Estimates, from a fitted model

# ML-estimated polycrystalline Young's modulus [GPa]; ML-estimated thermal conductivity [W/mK]; ML-estimated formation enthalpy [eV atom⁻¹]; ML-estimated bulk modulus [GPa]
HfNbYbTiZrC5: 350 15 -0.85 213
HfMnTaTiVC5: 417 13 -0.67 261
GaFe3O: 233 12 -0.64 178
Ti0.08W0.92C: 595 42 -0.23 383
Al0.0385Ce0.0385Fe0.4077Si0.5154: 286 5.7 -0.45 176
cubic Y1.65Mg4.2Co16.8B6 (Fm-3m): 220 10 -0.28 178
cubic Ni0.44Rh0.56 (Fm-3m): 269 65 0.00 230
CuTbFe4: 143 13 -0.08 114
cubic Nb2Mg2O7 (Fd-3m): 208 2.0 -2.99 158
Ta0.54Fe0.37Pt0.0072Al0.0828: 261 11 -0.19 221
Nb1.09Ni1.91: 217 31 -0.23 202
CuBrC4N4: 18.0 2.2 0.36 21.2
Ti2V8Cl9N: 71 1.8 -1.32 49.7
Li4PtO4: 113 3.3 -1.72 81
C3Y4: 89 4.2 -0.53 87
Er2Te12As7: 55 0.9 -0.38 40.6